{"compound": "cubic MgSe (100) with a cubic BaO (100) overlayer", "method": "ML-r2SCAN+rVV10 with HSE06 band edges", "valence band step from MgSe to BaO [eV]": -1.38}
{"compound": "sulvanite-type Cu3VSe4 (100) with a pyrite-type PtAs2 (100) overlayer", "method": "ML-r2SCAN+rVV10 with HSE06 band edges", "valence band step from Cu3VSe4 to PtAs2 [eV]": 0.41}
{"compound": "sulvanite-type Cu3VSe4 (100) with a tetragonal BiOCl (001) overlayer", "method": "ML-r2SCAN+rVV10 with HSE06 band edges", "valence band step from Cu3VSe4 to BiOCl [eV]": -3.15}
{"compound": "cubic InP (110) with a hexagonal GaN (10-10) overlayer", "method": "ML-r2SCAN+rVV10 with HSE06 band edges", "valence band step from InP to GaN [eV]": -1.08}
{"compound": "Pnma PrScO3(001) on Fm-3m MgO(100)", "method": "ML-r2SCAN+rVV10 with HSE06 band edges", "remark": "4f levels left out", "valence band step from MgO to PrScO3 [eV]": -0.08}
{"compound": "F-43m VFeSb(110) on Pnma TaVO5(100)", "method": "ML-r2SCAN+rVV10 with HSE06 band edges", "valence band step from TaVO5 to VFeSb [eV]": 2.76}
{"compound": "Pm-3m BaZrO3(110) on C2/c GdNbO4(010)", "method": "ML-r2SCAN+rVV10 with HSE06 band edges", "remark": "4f levels left out", "valence band step from GdNbO4 to BaZrO3 [eV]": 0.60}
{"compound": "Fm-3m ZrO2(110) on R-3m CdCN2(01-12)", "method": "ML-r2SCAN+rVV10 with HSE06 band edges", "valence band step from CdCN2 to ZrO2 [eV]": -1.06}
{"compound": "orthorhombic CsS (101) with an orthorhombic ScAlN2 (110) [wurtzite (10-10)] overlayer", "method": "ML-r2SCAN+rVV10 with HSE06 band edges", "valence band step from CsS to ScAlN2 [eV]": 0.19}
{"compound": "tetragonal BaMoO4 (001) with a cubic LiCl (100) overlayer", "method": "ML-r2SCAN+rVV10 with HSE06 band edges", "valence band step from BaMoO4 to LiCl [eV]": 0.68}
{"compound": "P63mc CdSe(0001)A on Immm Li2PdO2(011)", "method": "ML-r2SCAN+rVV10 with HSE06 band edges", "valence band step from Li2PdO2 to CdSe [eV]": 0.44}
{"compound": "F-43m BeSe(110) on R-3m TlBiS2(10-14), fit 2", "method": "ML-r2SCAN+rVV10 with HSE06 band edges", "valence band step from TlBiS2 to BeSe [eV]": -0.72}
{"compound": "monoclinic LaVO4 (001) with a cubic Ge (111) overlayer", "method": "ML-r2SCAN+rVV10 with HSE06 band edges", "valence band step from LaVO4 to Ge [eV]": 4.14}
{"compound": "rhombohedral RbSmO2 (0001) with a cubic NaBr (100) overlayer", "method": "ML-r2SCAN+rVV10 with HSE06 band edges", "remark": "4f levels left out", "valence band step from RbSmO2 to NaBr [eV]": -4.43}
{"compound": "cubic InP (100) with a rhombohedral AlF3 (01-12) overlayer, lattice match 2", "method": "ML-r2SCAN+rVV10 with HSE06 band edges", "valence band step from InP to AlF3 [eV]": -6.83}
{"compound": "tetragonal BiOF (001) with a hexagonal MoSe2 (0001) overlayer", "method": "ML-r2SCAN+rVV10 with HSE06 band edges", "valence band step from BiOF to MoSe2 [eV]": 2.15}